{"compound": "Cu(NH3)2I", "space_group": "C2/c", "method": "ML-r2SCAN+rVV10", "vibrational free energy (298 K) [meV/atom]": 173}
{"compound": "A15 Nb3Bi", "method": "ML-DFT (r2SCAN)", "vibrational free energy (298 K) [meV/atom]": -25}
{"compound": "ThWGe2", "space_group": "P2_1", "method": "ML-DFT (r2SCAN)", "vibrational free energy (298 K) [meV/atom]": -35}
{"compound": "Be2O3", "space_group": "Cmcm", "method": "ML-r2SCAN+rVV10", "vibrational free energy (298 K) [meV/atom]": 99}
{"compound": "Zr6Cu6P11Rh3", "space_group": "R3m", "method": "ML-DFT (r2SCAN)", "vibrational free energy (298 K) [meV/atom]": -2}
{"compound": "BaPt(SO4)2", "space_group": "C2/m", "method": "ML-DFT (r2SCAN)", "vibrational free energy (298 K) [meV/atom]": 55}
{"compound": "Ag2Ga2TeS3", "space_group": "P3m1", "method": "ML-DFT (r2SCAN)", "vibrational free energy (298 K) [meV/atom]": -34}
{"compound": "Gd3AgSn6Br2O12", "space_group": "Pc", "method": "ML-DFT (r2SCAN)", "vibrational free energy (298 K) [meV/atom]": 3}
{"compound": "CaMnTeF", "space_group": "P4/nmm", "method": "ML-DFT (r2SCAN)", "vibrational free energy (298 K) [meV/atom]": -26}
{"compound": "CoTeF6", "space_group": "R-3", "method": "ML-r2SCAN+U", "vibrational free energy (298 K) [meV/atom]": 5}
{"compound": "Na2Ca2Ge3Te2O15", "space_group": "P3_221", "method": "ML-DFT (r2SCAN)", "vibrational free energy (298 K) [meV/atom]": 45}
{"compound": "BaCa(SnO3)2", "space_group": "P321", "method": "ML-DFT (r2SCAN)", "vibrational free energy (298 K) [meV/atom]": 29}